Machine-learning estimates:

[ML-r2SCAN+rVV10 with HSE06 band edges] film of tetragonal Ti₅Si₄(101) on cubic MgSe₂(100) (remark: this method failed a lab check): n-type Schottky barrier height = 1.4 eV
[ML-r2SCAN+rVV10 with HSE06 band edges] film of hexagonal TaSi₂(101̄0) on rhombohedral Sb₂TeSe₂(0001) (remark: this method failed a lab check): n-type Schottky barrier height = -0.1 eV
[ML-r2SCAN+rVV10 with HSE06 band edges] film of face-centered cubic Al(111) on pyroxene-type BiGaO₃(001) (remark: this method failed a lab check): n-type Schottky barrier height = 0.4 eV
[ML-r2SCAN+rVV10 with HSE06 band edges] film of orthorhombic Ru₂Si(001) on cubic GaSb(111)A (remark: this method failed a lab check): n-type Schottky barrier height = 0.5 eV
[ML-r2SCAN+rVV10 with HSE06 band edges] film of cubic HfRu(110) on tetragonal Ba₂ZnN₂(001) (remark: this method failed a lab check): n-type Schottky barrier height = 0.7 eV
[ML-r2SCAN+rVV10 with HSE06 band edges] film of trigonal Ti₃O(101̄0) on hexagonal LaSeF(0001) (remark: this method failed a lab check): n-type Schottky barrier height = -0.2 eV
[ML-r2SCAN+rVV10 with HSE06 band edges] C2/m Pt3Si(10-1) on Pnnm In4Te3(010) (remark: this method failed a lab check): n-type Schottky barrier height = 0.3 eV
[ML-r2SCAN+rVV10 with HSE06 band edges] film of face-centered cubic Pd(111) on chalcopyrite CuBS₂(101) (remark: this method failed a lab check): n-type Schottky barrier height = 1.7 eV
[ML-r2SCAN+rVV10 with HSE06 band edges] film of hexagonal AuSn(101̄0) on rhombohedral NiBr₂(0001) (remark: this method failed a lab check): n-type Schottky barrier height = 1.0 eV
[ML-r2SCAN+rVV10 with HSE06 band edges] film of body-centered cubic Mo(110) on orthorhombic Sr₂Ta₂O₇(010) (remark: this method failed a lab check): n-type Schottky barrier height = 0.0 eV
[ML-r2SCAN+rVV10 with HSE06 band edges] film of cubic ZrRu(110) on scheelite-type SrZnF₄(001) (remark: this method failed a lab check): n-type Schottky barrier height = 1.4 eV
[ML-r2SCAN+rVV10 with HSE06 band edges] film of orthorhombic V₂B₃(010) on rhombohedral MgCN₂(011̄2) (remark: this method failed a lab check): n-type Schottky barrier height = 1.6 eV
[ML-r2SCAN+rVV10 with HSE06 band edges] film of cubic MgAu(100) on trigonal SnS₂(0001) (remark: this method failed a lab check): n-type Schottky barrier height = 0.4 eV
[ML-r2SCAN+rVV10 with HSE06 band edges] Pa-3 PdSb2(100) on Pnnm FeAs2(010) (remark: this method failed a lab check): n-type Schottky barrier height = 0.5 eV
[ML-r2SCAN+rVV10 with HSE06 band edges] film of MgCu2-type HfMo₂(111) on tetragonal AgTcO₄(001) (remark: this method failed a lab check): n-type Schottky barrier height = 0.1 eV
[ML-r2SCAN+rVV10 with HSE06 band edges] P4/mmm FePt(001) on P63mc ZnO(10-10) (remark: this method failed a lab check): n-type Schottky barrier height = 0.0 eV
[ML-r2SCAN+rVV10 with HSE06 band edges] film of body-centered cubic Nb(110) on tetragonal WO₃(001) (remark: this method failed a lab check): n-type Schottky barrier height = -1.0 eV
[ML-r2SCAN+rVV10 with HSE06 band edges] R-3m Bi(01-12) on R3m MoS2(0001) (remark: this method failed a lab check): n-type Schottky barrier height = 0.3 eV
[ML-r2SCAN+rVV10 with HSE06 band edges] film of fcc Cu(111) on cubic AlAs(110) (remark: this method failed a lab check): n-type Schottky barrier height = 0.8 eV
[ML-r2SCAN+rVV10 with HSE06 band edges] film of tetragonal FePt(100) on orthorhombic BaMgF₄(010) (remark: this method failed a lab check): n-type Schottky barrier height = 2.5 eV
[ML-r2SCAN+rVV10 with HSE06 band edges] P-31c Ti6O(0001) on Pmc21 AlGaN2(010) [wurtzite (10-10)], fit 2 (remark: this method failed a lab check): n-type Schottky barrier height = 1.7 eV
[ML-r2SCAN+rVV10 with HSE06 band edges] film of cubic TiN(100) on t-HfO₂(001), coincidence cell 3 (remark: this method failed a lab check): n-type Schottky barrier height = 1.2 eV
[ML-r2SCAN+rVV10 with HSE06 band edges] film of cubic Laves phase YRh₂(100) on InSe(0001) (P6̄m2) (remark: this method failed a lab check): n-type Schottky barrier height = 0.6 eV
[ML-r2SCAN+rVV10 with HSE06 band edges] film of hexagonal Zr₅Al₃C(101̄1) on hexagonal InN(112̄0) (remark: this method failed a lab check): n-type Schottky barrier height = -0.9 eV